# Values estimated by a neural network for real and hypothetical materials (not simulated directly)

HfNbAl<sub>4</sub> in F-43m was studied in ML-r²SCAN, where its absorption of a small sphere in water (400 to 700 nm) equals 10.4 μm²/μm³.
Within ML-r²SCAN, BaPt<sub>2</sub>Zn<sub>3</sub> in P6/mmm is found to have a daylight through a 10 nm film of 43.5 %.